Surrogate-model predictions

formula & case & theory & remark & result \\
\hline
monoclinic HfO2 & As on O's site next to La on Hf's site & ML-estimated HSE06 & shallow levels aren't counted & position of the +2/+1 level above the VBM 2.31 eV \\
4H-SiC & nearest-neighbour configuration of a single Ti atom replacing Si and C on the Si sublattice & estimated HSE06 & - & binding energy of the complex formed via C_Si(0) + Ti_Si(0) → C_Si–Ti_Si(0) 0.07 eV \\